Estimated by a model fitted to DFT

* rutile SnO2, Zn_Sn-Cl_i pair: ML-HSE06 binding energy of the +2 complex 1.1 eV